Estimates from a network trained on simulations for real and hypothetical materials

compound	symmetry	functional	remark	estimated band gap [eV]
Sc2TiO5	Amm2	ML-DD-r2SCANH with spin-orbit coupling	-	5.74
Fr2LiAmI6	Fm-3m	ML-HSE06	-	1.35
Y4Te3Se2S2	C2/m	ML-HSE06	-	1.98
GaAl5O9	P-1	ML-HSE06	-	6.50
Be3CaO4	Pm-3m	ML-HSE06	-	5.09
VCu2SnTe4	I222	ML-HSE06	-	0.00
Ca6ZnRh2O12	C2/m	ML-HSE06	-	0.23
LiCd2InSe4	I-42m	ML-HSE06	-	2.06
Mn3CuPRhO11	C2/c	ML-HSE06	-	0.91
Sr3Sc2N4	C2/c	ML-DD-RSH-CAM with spin-orbit coupling	-	3.14
Cs2LaF5	Pnma	ML-PBE0	-	9.36
NaMn6O12	P1	ML-HSE06	-	1.85
ScZrCl3	P-31m	ML-DD-r2SCANH with spin-orbit coupling	-	1.18
Mg2Fe(BO3)2	P-1	ML-HSE06	-	4.03
CeAg3Cl7	Cm	ML-HSE06	-	1.52
ScMoF6	C2/m	ML-HSE06	-	3.95
Na16K4GeTe12	I23	ML-HSE06	-	1.86
EuCuOSe	P4/nmm	ML-HSE06	-	0.06
Cs8Zr4Ti6Hf6O35Te	P1	ML-HSE06	-	3.51
ordered Ag4BiTe0.125Se3.875	Cm	ML-HSEsol	-	0.77
NaCa6PrF16	P-6m2	ML-PBE0	4f levels left out	9.74
NaBa3TaO6	R-3c	ML-HSE06	-	5.06
Sr2SeSO8	P-1	ML-DD-r2SCANH	-	8.26
Ca3ScAlSi3O12	P1	ML-HSE06	-	6.62
Al4HgSb4As2	Imm2	ML-HSE06	-	1.13
Sn3Te2I2	Pnma	ML-HSE06	-	1.29
CuIn4SbS8	R3m	ML-HSE06	-	0.11
RbAg2AuS2	C2/m	ML-HSE06	-	2.44
Ga2Si3O9	C2/c	ML-HSE06	-	6.08
Sr2GaAlSe5	Pma2	ML-HSE06	-	2.42
Ca5Ti2N6	C2/m	ML-HSE06	-	2.91
ordered K0.25Na0.75MoPS	P1	ML-HSE06	-	1.10